Estimates, from a fitted model

Columns: ML-estimated Debye temperature Θ_D [kelvin]; ML-estimated Young's modulus [GPa]; ML-estimated bulk modulus [GPa]; ML-estimated total thermal conductivity [W/(m K)]; ML-estimated formation enthalpy [eV per atom]
Co1.54Ru0.46As | 339 193 182 4.68 -0.23
Mg2NiC2Rh5 | 335 191 193 12.2 -0.27
Mg3GeTe2 | 251 55 39.4 1.46 -0.75
tetragonal LaSi0.58Pt1.42 (I41md) | 212 100 128 9.3 -1.1
BaCaTa2O7 | 399 183 114 1.68 -3.3
Ca4NbAsO | 337 91 63 1.36 -1.4
Co2O | 363 121 163 18.6 -0.69
Ta0.4Hf0.6Fe2 | 390 241 196 12.5 -0.25
Bi0.6Sc1.4Se3 | 237 70 53 1.12 -1.4
Fe0.74Ni0.26 | 408 157 128 68 -0.01
CeZrGe3 | 309 145 95 10.2 -0.8
LaDyY2 | 181 51 38.1 10.9 -0.06
InSiPd5 | 306 171 162 43.4 -0.59
BrCu3N | 229 66 71 1.92 0.03
orthorhombic KTl6Au4 (Fddd) | 117 36.6 48.1 16.2 -0.12
Ba0.85Co4Y11.97Gd0.03 | 203 48.0 41.6 0.96 -0.13
CaSnPt | 219 78 91 21.0 -0.9
Ta4Te16Ru3 | 163 55 40.7 3.08 -0.37
SrCu13 | 323 119 113 106 -0.03
LaIn5Pd | 223 86 69 35.6 -0.54
cubic MnNbTa (Im-3m) | 325 206 219 20.2 -0.11
orthorhombic NdSi4Au2 (Pnma) | 320 134 115 13.0 -0.41
cubic Co3Fe3As (Fd-3m) | 373 171 156 17.0 -0.12
In2Pt2O7 | 420 232 235 12.4 -1.2
Cs3Ni3Sb4O16 | 299 96 76 2.25 -1.6
FeNiAs | 309 127 147 2.88 -0.24
Gd2NiB4O10 | 603 207 173 4.03 -2.9
Cu2MnB | 405 174 143 26.6 -0.08
Ag3B5Bi9 | 153 53 61 8.4 0.30
PrGa2Ir3 | 331 226 182 15.9 -0.66
YSbIrW2 | 246 173 164 8.8 -0.43
Na6PbS5 | 252 36.0 26.0 1.09 -1.0